Please note that all values here are machine-learned estimates of the indicated method's results, not actual calculations or measurements. Some random noise has been added.

We report the ML-r2SCAN+rVV10 impurity-modified work of separation for the Au(111)/Re-ended rhenium diboride-type ReB2(0001) boundary decorated with 2.0 B atoms per square nanometre (remark: this method has passed no lab check, and failed one on pairs that react) as 3.4 J/m2.
Note that the ML-r2SCAN+rVV10 work of separation after relaxation for the Ta(110)-on-TiO2-ended SrTiO3(001) (cubic perovskite structure) interface carrying Mg at 0.85 monolayer coverage (remark: this method failed a lab check: a work of adhesion's change between two substrates) is 1.9 J/m2.
For ScPO4(100) (zircon structure) coated with In(101), with C impurities at 4.4e14 cm⁻² at the boundary (remark: this method failed a lab check: a work of adhesion's change between two substrates), the relaxed separation energy per unit area expected from ML-r2SCAN+rVV10 is 0.59 J/m².
The work of separation (relaxed separated slabs minus the joined interface, per unit area, with the impurity on its preferred side) for In(101) deposited over F at 1.15 monolayer coverage on Ta-ended Ta2N(0001) (ε-Fe2N structure) (remark: not checked against measurements), according to ML-r2SCAN, is about 0.2 J/m².
Based on ML-r2SCAN, the relaxed work of adhesion for Mo(110) on Co-ended CoSi(111) (FeSi structure) with 9.0 B atoms per square nanometre trapped beneath the film (remark: not checked against measurements) is estimated at 3.95 J/m2.
The ML-r2SCAN+rVV10 prediction for the relaxed interfacial work of separation of the interface between Ag(001) and MoB2(10-14) (rhombohedral MoB2 structure) containing 0.56 ML of F (remark: this method has passed no lab check, and failed one on pairs that react) is 0.9 J/m².
For a film of Nb(110) on GaN(10-10) (wurtzite structure) with 6.8 C atoms per square nanometre at the interface (remark: not checked against measurements), the interfacial work of separation (both surfaces relaxed, impurity retained by the one that binds it more strongly) at the ML-r2SCAN level of theory is about 1.8 J/m².
The predicted relaxed work of separation (impurity left on the energetically preferred surface) for a layer of In(101) on a substrate of Al-ended Ta2AlC(0001) (211 MAX structure) with H at 9.2 atoms per nm² sandwiched between them (remark: this method has passed no lab check, and failed one on pairs that react), using ML-r2SCAN+rVV10, is about 0.85 J/m2.
When a film of In(101) on tungsten carbide-type MoC(10-11) with 7.3e14 atoms/cm² of O at the interface (remark: not checked against measurements) is treated with ML-r2SCAN, the work of separation after relaxation is 0.84 J/m2.
We report the ML-r2SCAN+rVV10 relaxed separation work (lower of the values for leaving the impurity on the film or on the substrate) for Sb(0001) bonded to CuAl2-type W2B(101) with 1.00 ML of Si in between (remark: this method has passed no lab check, and failed one on pairs that react) as 1.18 J/m².
We consider TaN(110) (rock salt structure) covered first with Cl at a dose of 3.7e14 cm^-2 and then with NiAl(110) (remark: this method has passed no lab check, and failed one on pairs that react), for which the ML-r2SCAN+rVV10 separation energy per unit area (after relaxation, impurity kept on the side that minimizes the energy) is about 0.4 J/m2.
The table lists the ML-r2SCAN interfacial work of separation for a layer of Ta(110) on a substrate of baddeleyite-type HfO2(-111) with a sheet density of 4.6e14 N atoms per cm² sandwiched between them (remark: not checked against measurements) as 1.13 J/m².
Checked the ML-r2SCAN+rVV10 film-substrate work of separation (including relaxation, with the impurity remaining on the surface where it is more stable) for Ga(010) deposited over 1.2e15 atoms/cm² of Cl on FeB-type TiSi(001) (remark: this method has passed no lab check, and failed one on pairs that react) and got about 0.5 J/m².
ML-r2SCAN+rVV10 separation energy per unit area (after relaxation, impurity kept on the side that minimizes the energy) for the Pd(001)/Sr-ended orthorhombic perovskite-type SrSnO3(010) interface after the addition of 4.6e14 F atoms per square centimetre (remark: this method failed a lab check: a work of adhesion's change between two substrates): about 1.4 J/m2.
The work of separation for Ni(001)/PtCoO2(01-12) (delafossite structure) with O at a coverage of 3/4 ML between film and substrate (remark: not checked against measurements), according to ML-r2SCAN, is 1.2 J/m2.
